Rough figures, taken from calculations and perturbed at random

At the approximate HSE06 level, the O vacancy paired with Sb occupying one Ge site at nearest-neighbour distance in rutile GeO2 shows a transition level above valence band (+3/+1) of 1.15 eV.

At the approximate HSE06 level, a complex of an As_Si substitution and Zr replacing a Si atom in α-quartz SiO2 (P3221) (remark: the host may rearrange around As_Si–Zr_Si(-1)) shows a +1/-1 thermodynamic level (from VBM) of 3.99 eV.

According to approximate HSE06, a V_La vacancy in hexagonal La2O3 (P-3m1) (remark: the host may rearrange around v_La(0); the host may rearrange around v_La(-1)) has a transition level below conduction band (0/-1) of 4.29 eV.

At the approximate HSE06 level, a complex of one F atom in an interstitial position and N substituting for O at nearest-neighbour separation in cubic In2O3 (remark: N_O–F_i(+3) can rearrange into a lower defect; N_O–F_i(+3) is lower with its parts further apart; N_O–F_i can rearrange into a lower defect; F_i can rearrange into a lower defect) shows a complex binding energy for total charge +3 of 0.89 eV.

At the approximate HSE06 level, a complex of one H atom in an interstitial position and Al on the Zn sublattice at nearest-neighbour separation in crystalline InGaZnO4, with Ga and Zn ordered in rows shows a binding energy for E_F pinned at the conduction band's bottom of -0.45 eV.

At the approximate HSE06 level, As on Si's site next to interstitial Cl in silicon shows a binding energy of the neutral pair of 1.29 eV.

At the approximate HSE06 level, a nearest-neighbor pair of P replacing a C atom and an O atom occupying a C site in C (Fd-3m) shows an energy of the 0/-1 transition below the conduction band bottom of 2.12 eV.

According to approximate HSE06, Si on As's site next to Si on B's site in zinc-blende BAs has a binding energy (positive if they attract) (between neutral defects) of 2.42 eV.

According to approximate HSE06, a complex of a Ba atom occupying a Hf site and a F_i interstitial in monoclinic HfO2 (remark: Ba_Hf–F_i can rearrange into a lower defect; the host may rearrange around Ba_Hf(0); the host may rearrange around F_i(0); F_i can rearrange into a lower defect) has a reaction energy gain for Ba_Hf(0) + F_i(0) → Ba_Hf–F_i(0) of 1.58 eV.

According to approximate HSE06, a nearest-neighbor pair of a H atom at an interstitial site and the As vacancy in zinc-blende AlAs has a E(0/-1) − E_VBM of 1.4 eV.

According to approximate HSE06, Mg on Si's site next to interstitial C in 4H-SiC (remark: Mg_Si–C_i(+2) can rearrange into a lower defect; Mg_Si–C_i can rearrange into a lower defect) has a transition level above valence band (+2/+1) of 0.91 eV.

According to approximate HSE06, a nearest-neighbor pair of a V_Y vacancy and a F_O substitution in bixbyite Y2O3 has a fixed-charge binding energy (q = -2) of 1.38 eV.

At the approximate HSE06 level, the nearest-neighbour configuration of Ga occupying one Mg site and Ti occupying one Mg site in MgO (Fm-3m) shows a transition level for +2/+1 relative to the VBM of 4.26 eV.

According to approximate HSE06, the Sr-on-Hf substitution in the first coordination shell of substitutional Sr on the Hf site in HfZrO4 (Pc) (an ordered alloy) (remark: Sr_Hf–Sr_Hf(-4) can rearrange into a lower defect) has a binding energy of the pair in charge state -4 of -1.19 eV.

According to approximate HSE06, the Ga_Ge substitutional defect as a nearest neighbour of the N_Ge substitutional defect in germanium has a binding energy at E_F = the conduction band's bottom of -0.26 eV.

At the approximate HSE06 level, a vacancy left by a missing Mo atom immediately neighbouring an extra H atom between lattice sites in 2H-MoS2 (P63/mmc) shows a complex binding energy with E_F at the valence band's top of 1.4 eV.

At the approximate HSE06 level, a Mg_Al substitution in alpha-Al2O3 shows a 0/-1 ionization level above the VBM of 1.09 eV.

According to approximate HSE06, the Ta_Zr-O_i pair in baddeleyite (ZrO2) has a binding energy at E_F = the host's own trapped hole's level of -1.31 eV.

At the approximate HSE06 level, the Cl-on-O substitution next to one Fe atom in place of a host Ga atom in β-Ga2O3 shows an energy lowering upon pairing, Cl_O(+1) + Fe_Ga(0) → Cl_O–Fe_Ga(+1) of 0.06 eV.

At the approximate HSE06 level, a nearest-neighbor pair of a vacancy on the oxygen site and sulfur in place of one oxygen atom in wurtzite ZnO (P63mc) shows a neutral complex dissociation energy of 0.18 eV.

At the approximate HSE06 level, a single H interstitial and O at a site normally held by N side by side in orthorhombic Si2N2O (remark: O_N–H_i(+2) is lower with its parts further apart) shows an energy released by the reaction O_N(+1) + H_i(+1) → O_N–H_i(+2) of -0.84 eV.

According to approximate r2SCAN, H in interstitial configuration with charge +1 in GaSb (F-43m) (zinc-blende) has a diffusion barrier (in all three dimensions) of 0.62 eV.

At the approximate HSE06 level, a missing Te atom beside a Na_Cd substitution in zinc-blende CdTe shows a complex binding energy, Na_Cd(-1) + v_Te(0) → Na_Cd–v_Te(-1) of 0.91 eV.

At the approximate HSE06 level, Ga on the As sublattice and the Ga-on-As substitution on neighbouring sites in zinc-blende GaAs (F-43m) shows an energy of the -1/-2 transition above the valence band top of 0.83 eV.